A fitted model's guesses for materials that may not exist (not calculations)

Calculations on RuBaSi in P4/nmm with ML-DFT-r2SCAN yield an electrical resistivity at 300 K of 46.0 μΩ·cm.
Calculations on ZnRhNiFe in F-43m with ML-DFT-r2SCAN yield an electrical resistivity at 300 K of 7.6 μΩ·cm.
Calculations on MgZn2GeAu3 in C2/m with ML-DFT-PBEsol yield an electrical resistivity at 300 K of 17.6 μΩ·cm.
Calculations on Y5GeS4 in I4/m with ML-DFT-r2SCAN yield an electrical resistivity at 300 K of 22.0 μΩ·cm.
With ML-PBEsol + SOC, we obtain for ScAg2Ge2 in I4/mmm an electrical resistivity at 300 K of 19.9 μΩ·cm.
Calculations on Sr4ZrSiAg2 in P63/mmc with ML-DFT-r2SCAN yield an electrical resistivity at 300 K of 112 μΩ·cm.
With ML-DFT-PBEsol, we obtain for GdNiGa in P-62m an electrical resistivity at 300 K of 58 μΩ·cm.
With ML-DFT-PBEsol, we obtain for Rh4In3Tl2Se3 in C2 an electrical resistivity at 300 K of 112 μΩ·cm.
With ML-PBEsol + SOC, we obtain for Pr9InGa4Au7 in P63/mmc an electrical resistivity at 300 K of 188 μΩ·cm.
With ML-DFT-r2SCAN, we obtain for Rh2Ti2Y in I4/mmm an electrical resistivity at 300 K of 44.6 μΩ·cm.
With ML-DFT-PBEsol, we obtain for Pd2Se in Pnma an electrical resistivity at 300 K of 69 μΩ·cm.
Calculations on NiTaB in Pmmn with ML-DFT-PBEsol yield an electrical resistivity at 300 K of 31.3 μΩ·cm.
Calculations on Al3Ru2Sc5 in Cmcm with ML-DFT-r2SCAN yield an electrical resistivity at 300 K of 89 μΩ·cm.
Calculations on MgGaHf in P63/mmc with ML-DFT-r2SCAN yield an electrical resistivity at 300 K of 24.0 μΩ·cm.
Calculations on TiMo4Co3 in R-3m with ML-DFT-PBEsol yield an electrical resistivity at 300 K of 63 μΩ·cm.
Calculations on Hf3FeO in Cmcm with ML-DFT-r2SCAN yield an electrical resistivity at 300 K of 82 μΩ·cm.
Calculations on LaHf4Mn6Cu2Mo2 in P-3m1 with ML-DFT-PBEsol yield an electrical resistivity at 300 K of 138 μΩ·cm.
Calculations on 1T-iridium ditelluride with ML-DFT-r2SCAN yield an electrical resistivity at 300 K of 41.0 μΩ·cm.
With ML-DFT-r2SCAN, we obtain for Ru2MoV in P1 an electrical resistivity at 300 K of 61 μΩ·cm.
Calculations on Cd4Zr8Si2GeO3 in Pnc2 with ML-DFT-r2SCAN yield an electrical resistivity at 300 K of 71 μΩ·cm.
With ML-DFT-r2SCAN, we obtain for PbV3Zr5C5 in P4/mnc an electrical resistivity at 300 K of 54 μΩ·cm.
Calculations on V7NbTe8C4 in I4/mmm with ML-DFT-r2SCAN yield an electrical resistivity at 300 K of 100 μΩ·cm.
Calculations on Au3SnS6 in P6322 with ML-DFT-r2SCAN yield an electrical resistivity at 300 K of 93 μΩ·cm.
Calculations on InMnLu in Pnma with ML-DFT-r2SCAN yield an electrical resistivity at 300 K of 78 μΩ·cm.
With ML-DFT-r2SCAN, we obtain for Ni5Ca2B4 in Fmmm an electrical resistivity at 300 K of 37.1 μΩ·cm.
Calculations on MoTi5N6 in P-3m1 with ML-DFT-r2SCAN yield an electrical resistivity at 300 K of 42.6 μΩ·cm.
With ML-DFT-PBEsol, we obtain for CaMg2In8 in Amm2 an electrical resistivity at 300 K of 21.7 μΩ·cm.
With ML-DFT-r2SCAN, we obtain for YRu2Sn2 in I4/mmm an electrical resistivity at 300 K of 27.2 μΩ·cm.
With ML-DFT-r2SCAN, we obtain for CdTi2N in P63/mmc an electrical resistivity at 300 K of 21.5 μΩ·cm.
Calculations on Rh3Pt12Ir2Er15La8 in P4/mmm with ML-DFT-r2SCAN yield an electrical resistivity at 300 K of 31.8 μΩ·cm.
With ML-DFT-r2SCAN, we obtain for In12RhLa4 in Im-3m an electrical resistivity at 300 K of 29.1 μΩ·cm.
With ML-DFT-r2SCAN, we obtain for Be12Ir3NbCa2 in P6/mmm an electrical resistivity at 300 K of 21.7 μΩ·cm.